Machine-learning estimates, not calculations

Formula	Theory	Remark	Result
P63/mmc AlTi4N3(0001) on I4/mmm Bi2O2Te(103)	ML-estimated r²SCAN+rVV10	this method failed a lab check: work of separation	work of separation per unit area 3.6 J/m^2
P42/mmc PtS(110) with a P-3m1 SrMg2Sb2(10-11) overlayer	ML-estimated r²SCAN+rVV10	-	work of separation per unit area 1.4 J/m^2
Pm-3m Ti3AlC(111) with a R-3m PtCoO2(0001) overlayer	ML-estimated r²SCAN+rVV10	-	work of separation per unit area 7.2 J/m^2
Fm-3m Ir(111) on R-3c Zr3O(10-11)	ML-estimated r²SCAN+rVV10	-	work of separation per unit area 4.8 J/m^2
R-3m Ca2PI(10-14) with a F-43m GaSb(110) overlayer	ML-estimated r²SCAN+rVV10	-	work of separation per unit area 0.5 J/m^2
Cmcm CrB(010) on Fm-3m Co2FeAl(110)	ML-estimated r²SCAN+rVV10	-	work of separation per unit area 4.8 J/m^2
Fm-3m Al(111) on C2/c LuNbO4(110)	ML-estimated r²SCAN+rVV10	this method failed a lab check: work of separation	work of separation per unit area 1 J/m^2
P63/mmc PtSb(10-10) with a P63/mmc AuSn(0001) overlayer	ML-estimated r²SCAN+rVV10	-	work of separation per unit area 1.5 J/m^2
film of RuAl(110) on AlF3(10−10)	ML-estimated r²SCAN+rVV10	this method failed a lab check: a work of adhesion's change between two substrates	interface separation energy 1 J/m^2
C2/c GdNbO4(010) on P-3m1 HfS2(0001)	ML-estimated r²SCAN+rVV10	-	work of separation per unit area 0.2 J/m^2
C2/m Pt3Si(110) with a P42/mnm TaO2(110) overlayer	ML-estimated r²SCAN+rVV10	-	work of separation per unit area 1.9 J/m^2
P6/mmm ThIr5(0001) on P4/mmm CuAu(001)	ML-estimated r²SCAN+rVV10	-	work of separation per unit area 4.3 J/m^2
Pm-3m BaMoO3(100) with an I4/mmm WSi2(110) overlayer	ML-estimated r²SCAN+rVV10	-	work of separation per unit area 2.3 J/m^2
C2/m TaAs2(20-1) on P63/mmc Tc(0001)	ML-estimated r²SCAN+rVV10	-	work of separation per unit area 3.2 J/m^2
F-43m GaP(111)B with a R-3m YOF(01-12) overlayer	ML-estimated r²SCAN+rVV10	-	work of separation per unit area 1 J/m^2
P3121 AlPO4(0001) with a C2/m NbAs2(10-1) overlayer	ML-estimated r²SCAN+rVV10	this method failed a lab check: work of separation	work of separation per unit area 0.7 J/m^2
Pm-3m ZrIr3(111) with a Fm-3m Al(111) overlayer	ML-estimated r²SCAN+rVV10	-	work of separation per unit area 4.9 J/m^2
P63/mmc CrSb(10-10) with a P4/nmm CuMnAs(001) overlayer	ML-estimated r²SCAN+rVV10	-	work of separation per unit area 2.1 J/m^2
Pnma Sr3GeO(100) with a P42/mnm TaO2(100) overlayer	ML-estimated r²SCAN+rVV10	this method failed a lab check: work of separation	work of separation per unit area 1.2 J/m^2
Pm-3m TbMg(111) with a Pnnm CrB4(001) overlayer	ML-estimated r²SCAN+rVV10	-	work of separation per unit area 3.3 J/m^2
P42/mnm MnF2(100) with a Pm-3m BaSnO3(110) overlayer	ML-estimated r²SCAN+rVV10	-	work of separation per unit area 1.5 J/m^2
Al(111) on Ta2O5(100) (B-type pentoxide structure)	ML-estimated r²SCAN+rVV10	this method failed a lab check: a work of adhesion's change between two substrates	interface separation energy 1 J/m^2
Fe(110) on IrO2(100) (rutile structure)	ML-estimated r²SCAN+rVV10	this method has passed no lab check, and failed one on pairs that react	interface separation energy 3.9 J/m^2
P4/mmm NbIr(100) with a P4/mmm MnAl(201) overlayer	ML-estimated r²SCAN+rVV10	-	work of separation per unit area 4.6 J/m^2